Values estimated by a neural network for real and hypothetical materials.

compound; space group; case; method; remark; result
CdNi9Zn2; P4/mmm; -; ML-r2SCAN meta-GGA; -; modulus of elasticity in shear 74 GPa
a-Hf0.8Ta0.2O2.1/4H-SiC insulator-semiconductor interface; -; -; ML-r²SCAN with hybrid band edges; "a learned potential made the glass; this method failed a lab check"; conduction band offset (insulator relative to the semiconductor) 0.71 eV
Sc3SbO7; Cmcm; temperature: 300; ML-r2SCAN meta-GGA; -; isotopically pure average lattice thermal conductivity at 300 K (r2SCAN, BTE) 2.71 W m-1 K-1
IrPtBeZn(210) surface; F-43m; -; ML-r2SCAN meta-GGA; -; surface formation energy 2.34 J/m²